Calculated results with some random noise added

At the approximate HSE06 level, Hf at a site normally held by Si in the first coordination shell of Hf at a site normally held by Si in beta-Si3N4 shows a transition level below conduction band (0/-1) of 1.74 eV. According to approximate HSE06, a complex of an empty In lattice site and one C atom in place of a host P atom at nearest-neighbour separation in zinc-blende InP [F-43m] (remark: C_P–v_In(+3) can rearrange into a lower defect; C_P–v_In can rearrange into a lower defect; v_In(0) can rearrange into a lower defect; the host may rearrange around v_In(0); v_In can rearrange into a lower defect) has a binding energy associated with C_P(-1) + v_In(0) + 4 h⁺ → C_P–v_In(+3) of 2.56 eV. At the approximate HSE06 level, a complex of La on the Hf sublattice and the La-on-Hf substitution at nearest-neighbour separation in HfO2 [Pca21] shows a complex binding energy with E_F at mid-gap of 0.45 eV. According to approximate HSE06, a nearest-neighbor pair of an extra, interstitial fluorine atom and a Zn_Si substitution in Si-I has a binding energy for Zn_Si(-2) + F_i(+1) → Zn_Si–F_i(-1) of 1.36 eV. According to approximate HSE06, Ti on the Hf site beside substitutional Sr on the Hf sublattice in HfZrO4 [Pc] (an ordered alloy) has an energy of the -3/-4 transition above the valence band top of 5.93 eV. According to approximate HSE06, the Si_La-Zr_La pair in hexagonal La2O3 has an energy lowering upon pairing, Si_La(+1) + Zr_La(+1) → Si_La–Zr_La(+2) of 0.38 eV. At the approximate HSE06 level, Ca on Ga's site next to interstitial Li in wurtzite GaN [P63mc] shows a binding energy (attraction positive) for Ca_Ga(0) + Li_i(+1) → Ca_Ga–Li_i(+1) of 0.2 eV. According to approximate r2SCAN, Ag substituting Co and migrating via a Co vacancy in fluorite-type CoSi2 has a kinetic barrier to long-range diffusion (in all three dimensions) of 1.98 eV. At the approximate HSE06 level, C on O's site next to Mg on Si's site in α-quartz SiO2 (remark: the host may rearrange around Mg_Si(0)) shows a pair binding energy at total charge 0 of 4.93 eV. According to approximate HSE06, the Mg_Si-O_i pair in 4H-SiC [P63mc] has a binding energy of the complex formed via Mg_Si(0) + O_i(+1) → Mg_Si–O_i(+1) of 1.66 eV. According to approximate HSE06, the O-on-N substitution and the N_B substitutional defect on neighbouring sites in bulk hexagonal BN (remark: some electrons of N_B–O_N(-2) may be the host's own) has a ε(-1/-2) referenced to the valence band edge of 4.74 eV. According to approximate HSE06, Nb on W's site next to a vacancy of Se in bulk 2H-WSe2 has a binding energy (positive if they attract) (Fermi level at mid-gap) of 0.12 eV. At the approximate HSE06 level, the nearest-neighbour configuration of a vacant Zn site and Na at a site normally held by Zn in zinc-blende ZnS (remark: the host may rearrange around Na_Zn–v_Zn(0); Na_Zn–v_Zn can rearrange into a lower defect) shows a thermodynamic charge transition level (0/-1) from the valence band of 0.17 eV. At the approximate HSE06 level, N on O's site next to Ti on Ga's site in β-Ga2O3 shows a binding energy when E_F lies at the conduction band's bottom of -0.01 eV. At the approximate HSE06 level, Sn on C's site next to Sn on C's site in diamond (remark: Sn_C–Sn_C(+2) may not be converged; Sn_C–Sn_C(+1) may not be converged) shows a +2/+1 level relative to the VBM of 1.42 eV. According to approximate HSE06, C on O's site next to Hf on Zr's site in baddeleyite (ZrO2) has a depth of the +4/+3 level below the CBM of 2.23 eV.